As2WO8 in P1, Ti on As's site, in the growth that favours it most | ML-r²SCAN with HSE06 band edges (remark: further charges may be stable) | energy of defect formation with the Fermi level at the gap centre 1.6 eV
Ag2CdSnTe3S in P1, no. 1 | ML-HSE06 | high-frequency dielectric constant 9
CaSnB12 in Fm-3m, Hf on Sn's site | ML-DD-RSH-CAM (remark: further charges may be stable) | (+1/0) CTL above the VBM 1.1 eV
W3Al/a-HfSiO4, interfacial oxygen 7 nm⁻² | ML-r2SCAN (remark: a learned potential made the glass) | unrelaxed work of adhesion 1.6 J m-2
SnO2(101) (rutile type)–Re(0001) interface | ML-r²SCAN+rVV10 (remark: this method failed a lab check) | interfacial cleavage energy 2.7 J m-2
MoV2O4 in I41/a, no. 88 | ML-GW (G₀W₀@HSE06) | estimated band gap 1.5 eV
Sc4Sn3O12 in P-1, no. 2, neutral vacancy on the tin sublattice (V_Sn), μ_Sn at the Sn-rich limit | ML-r2SCAN | energy of formation 9.8 eV
melt-quenched amorphous B57N24Fe14H5 (mass density 3.013 g cm⁻³) | ML-r²SCAN+rVV10 (remark: a learned potential made the glass) | Young's modulus E 477 GPa
Y2Fe2Al(112) slab in Immm, no. 71 | ML-RPBE | H adsorption energy (RPBE) -0.8 eV
Si13As9 in P2/m, no. 10, temperature: 300 | ML-r2SCAN | Tr(κ_L)/3 of the isotopically pure material at 300 K (BTE, r2SCAN functional) 24 W/(m·K)
KNa3Ba2O4 in P21/m | ML-r²SCAN+rVV10, quasi-harmonic to first order | α_V/3 at 300 K (r2SCAN) 20 ppm/°C
Cc Ga2Se3(010)/R-3m RbLaS2(10-14) heterointerface | ML-r²SCAN+rVV10 with HSE06 band edges | valence band step from RbLaS2 to Ga2Se3 0.9 eV